Machine-learning estimates, not calculations

2H-MoS2, C on the S sublattice adjacent to one Ni atom in an interstitial position by estimated HSE06 → pair binding energy at total charge -1 1.1 eV
bixbyite Sc2O3, nearest-neighbour pair of Hf substituting for Sc and Cl occupying one O site by ML-predicted HSE06 → energy gain upon Cl_O(+1) + Hf_Sc(+1) → Cl_O–Hf_Sc(+2) -0.29 eV
alpha-Al2O3, interstitial N beside interstitial Cu by surrogate HSE06 (remark: shallow levels aren't counted) → (0/-2) level measured from the valence band maximum 7.53 eV
zinc-blende InP, complex of F at an interstitial site and Ga substituting for P at nearest-neighbour separation by ML-predicted HSE06 → binding energy in the neutral charge state 1.14 eV
wurtzite BeO, complex of Te on the O site and a V_O vacancy by ML-HSE06 → stabilization energy of the pair in Te_O(0) + v_O(-4) → Te_O–v_O(-4) 2.19 eV
polar orthorhombic HfO2, tungsten on the hafnium site beside calcium in place of one hafnium atom by estimated HSE06 → binding energy (positive if they attract) (Ca_Hf(-2) + W_Hf(0) → Ca_Hf–W_Hf(-2)) 0.11 eV
hexagonal La2O3 [P-3m1], F_O-Ni_La complex by ML-predicted HSE06 (remark: shallow levels aren't counted) → -1/-2 charge-state transition energy above the VBM 4.15 eV
Si [Fd-3m], Zr_Si-V_Si pair carrying total charge +2, diamond-cubic by ML-predicted r2SCAN → migration barrier 2.11 eV
wurtzite AlN [P63mc], S-on-N substitution adjacent to interstitial Be by ML-estimated HSE06 → binding energy (positive if they attract) (S_N(0) + Be_i(0) → S_N–Be_i(0)) 0.44 eV
rutile germanium dioxide [No. 136], vanadium interstitial next to a Ge vacancy defect by estimated HSE → binding energy (positive if they attract) (between neutral defects) 9.25 eV
GaN [P63mc], S migration by the interstitial mechanism, wurtzite, charge +2 by ML-estimated r2SCAN → migration enthalpy 1.3 eV
zinc-blende SiGe, Be_Ge substitutional defect and a single Co interstitial side by side, an ordered alloy by ML-estimated HSE06 → fixed-charge binding energy (q = -1) 1 eV
zinc-blende GaSb, Sb_i interstitial beside a Co interstitial by ML-HSE06 → complex binding energy with E_F at the valence band's top 0.06 eV
rutile SnO2, C interstitial paired with an O_i interstitial by ML-predicted HSE06 → pair binding energy (C_i(+4) + O_i(0) → C_i–O_i(+4)) 0.78 eV
zinc-blende AlAs, Li_i defect immediately neighbouring Sc substituting for Al by ML-predicted HSE06 → binding energy for all-neutral constituents 0.13 eV
Si2N2O [Cmc21], interstitial ruthenium diffusion, orthorhombic, charge +1 by ML-predicted r2SCAN → activation energy for migration 0.79 eV
α-quartz SiO2 [P3221], Sr occupying one Si site with substitutional F on the O site as its nearest neighbour by ML-predicted HSE06 (remark: shallow levels aren't counted) → transition level above valence band (+1/0) 1.46 eV
HfZrO4 [Pc], Na interstitial beside interstitial H, an ordered alloy by surrogate HSE06 → binding energy for all-neutral constituents 2.99 eV
α-SnO [P4/nmm], F_O-Cr_i pair by surrogate HSE06 (remark: shallow levels aren't counted) → energy of the +2/+1 transition above the valence band top 0.31 eV
zinc-blende CdTe, C on Te's site next to Ti on Cd's site by ML-estimated HSE06 (remark: shallow levels aren't counted) → E(0/-1) − E_VBM 1.38 eV
wurtzite ZnO [P63mc], one N atom in place of a host O atom paired with the Ni-on-Zn substitution at nearest-neighbour distance by surrogate HSE06 → binding energy for E_F pinned at the conduction band's bottom 0.2 eV
Ge [Fd-3m], Li on Ge moving with a neighbouring V_Ge [+1], diamond-cubic by ML-r2SCAN → diffusion barrier 0.99 eV
hafnon, HfSiO4, interstitially diffusing Ge with charge -2 by estimated r2SCAN → migration energy 0.77 eV
β-Ga2O3, complex of germanium on the gallium site and a copper interstitial by estimated HSE06 → neutral binding energy 0.77 eV
monoclinic ZrO2, complex of Ga replacing a Zr atom and substitutional Sn on the Zr sublattice by ML-HSE06 (remark: shallow levels aren't counted) → distance of the 0/-1 level below the conduction band 4.41 eV
In2O3 [Ia-3], W_In–V_In pair in the 0 charge state, bixbyite by estimated r2SCAN → migration barrier 3.3 eV
rock-salt MgO, interstitial F next to interstitial Fe by ML-estimated HSE06 (remark: shallow levels aren't counted) → ε(+2/+1) above the valence band maximum 1.88 eV
zinc-blende GaP, +3 state of Sb atom at an interstitial site by ML-estimated r2SCAN → migration barrier 1.57 eV
4H-SiC, nearest-neighbour pair of one P atom in place of a host Si atom and interstitial Cl by ML-estimated HSE06 (remark: shallow levels aren't counted) → ε(+2/0) referenced to the valence band edge 1.9 eV
InGaZnO4 [P2/m], first-neighbour pair formed by Fe at an interstitial site and Ga substituting for Zn, an ordered alloy by surrogate HSE06 → fixed-charge binding energy (q = +4) -1.58 eV
BN [F-43m], Re-on-B substitution and Cd substituting for B on neighbouring sites by ML-estimated HSE06 → stabilization energy of the pair in Cd_B(-1) + Re_B(-1) → Cd_B–Re_B(-2) -0.12 eV
β-Si3N4, nearest-neighbor pair of a vacant N site and Zn on the Si site by ML-estimated HSE06 (remark: shallow levels aren't counted) → +2/+1 thermodynamic level (from VBM) 0.05 eV